Estimates for ideal, clean interfaces

formula & theory & work of separation [J/m²] \\
\hline
Pnma LaAsTe(101) on Pnma YF3(010) & ML-r²SCAN+rVV10 & 0.43 \\